Estimates, from a fitted model

For each compound: ML-estimated band gap [eV]; ML-estimated thermal conductivity [W m⁻¹ K⁻¹]
NaNb2InS10 is 1.8 1.23
CrO is 2.1 15.2
FeGe3Cl8 is 3.0 1.02
V0.02Fe1.98Pb3PtO9 (Pm-3m) is 1.5 2.42
CeZn3As3 is 0.33 2.46
Sr0.1Eu1.9SiCl2O3 is 2.8 2.14
CuSb0.8Al0.2Se2 is 1.1 1.10
Hg4MgGa2Te8 is 0.8 0.66